Surrogate-model predictions

1. cubic Y2O3 (Ia-3), complex of a S atom occupying an O site and a Fe atom at an interstitial site: ML-HSE06 (remark: shallow levels aren't counted) thermodynamic charge transition level (0/-1) from the valence band 5.42 eV
2. SiC (F-43m), H_Si–V_Si complex [-2], 3C: surrogate r2SCAN migration barrier 4.44 eV
3. rock-salt MgO, interstitial Cu atoms carrying total charge 0: ML-estimated HSE06 kinetic barrier to long-range diffusion 0.32 eV
4. bixbyite In2O3 (Ia-3), nearest-neighbour pair of the Ti-on-In substitution and As on the In sublattice: estimated HSE06 binding energy of the pair in charge state +1 0.24 eV
5. wurtzite AlN, single Na atom replacing Al directly beside one Ba atom in place of a host Al atom: ML-predicted HSE06 (remark: shallow levels aren't counted) energy of the -1/-2 transition above the valence band top 2.02 eV
6. β-Ga2O3, nearest-neighbour configuration of the Zr-on-Ga substitution and Mo substituting for Ga: ML-predicted HSE06 (remark: shallow levels aren't counted) transition level for +2/+1 relative to the VBM 2.76 eV
7. BN (P63/mmc), interstitial Lu with charge +3, hexagonal: ML-estimated r2SCAN migration barrier 0.79 eV
8. CuAu-type InGaAs2, Cu on Ga's site next to a vacancy of Ga, an ordered alloy: ML-HSE06 (remark: shallow levels aren't counted) thermodynamic -1/-2 level above the valence band 0.42 eV
9. β-Si3N4 (P63/m), Sn replacing a Si atom paired with a Be atom at an interstitial site: estimated HSE06 (remark: shallow levels aren't counted) 0/-2 level, VBM-referenced 4.83 eV
10. InGaZnO4 (P2/m), Sr on In's site next to interstitial F, an ordered alloy: ML-HSE06 (remark: shallow levels aren't counted) location of ε(0/-1) above the valence band edge 0.88 eV
11. wurtzite GaN (P63mc), S on N's site next to interstitial F: estimated HSE06 pair binding energy (S_N(+1) + F_i(-1) → S_N–F_i(0)) 0.67 eV
12. Ge-I, substitutional arsenic on the germanium sublattice next to a lithium atom at an interstitial site: surrogate HSE06 defect-pair binding energy for As_Ge(+1) + Li_i(+1) → As_Ge–Li_i(+2) -0.33 eV
13. diamond cubic Si (Fd-3m), nearest-neighbor pair of nickel substituting for silicon and gallium at a silicon site: surrogate HSE06 (remark: shallow levels aren't counted) thermodynamic charge transition level (0/-1) from the valence band 0.7 eV
14. A-La2O3, C on O's site next to Zn on La's site: ML-estimated HSE06 (remark: shallow levels aren't counted) transition level above valence band (-1/-2) 3.46 eV
15. YOF (R-3m), interstitial As diffusion, rhombohedral, charge +1: ML-estimated HSE06 kinetic barrier to long-range diffusion 1.45 eV
16. zinc-blende GaP (F-43m), nearest-neighbor pair of a H atom at an interstitial site and Ti on the Ga site: estimated HSE06 (remark: shallow levels aren't counted) +2/+1 level below the conduction band minimum 1.8 eV
17. θ-Al2O3, Sn on the Al sublattice as a nearest neighbour of Zr at a site normally held by Al: surrogate HSE06 binding energy for all-neutral constituents 1.56 eV
18. TaN, Pt_N-V_N pair, WC-type: estimated r2SCAN migration enthalpy 4.46 eV
19. 2H-WSe2, nearest-neighbour pair of interstitial N and Mg substituting for W: ML-HSE06 binding energy (positive if they attract) (Fermi level at mid-gap) 2.14 eV
20. rutile SnO2 (P42/mnm), single W atom replacing Sn immediately neighbouring In occupying one Sn site: estimated HSE06 pair binding energy (In_Sn(-1) + W_Sn(+2) → In_Sn–W_Sn(+1)) 1.11 eV
21. tetragonal SrTiO3, interstitial H next to interstitial N: ML-HSE06 (remark: shallow levels aren't counted) thermodynamic charge transition level (+1/0) from the valence band 2.01 eV
22. LaAlO3 (R-3c), Pd migration by the interstitial mechanism, rhombohedral, charge 0: ML-predicted r2SCAN rate-limiting migration barrier 1.1 eV
23. zircon, ZrSiO4, complex of the C_i defect and substitutional In on the Si site at nearest-neighbour separation: estimated HSE06 (remark: shallow levels aren't counted) ε(-2/-3) referenced to the valence band edge 5.24 eV
24. α-quartz SiO2, Na_Si-H_i pair: ML-HSE06 binding energy evaluated at mid-gap 4.19 eV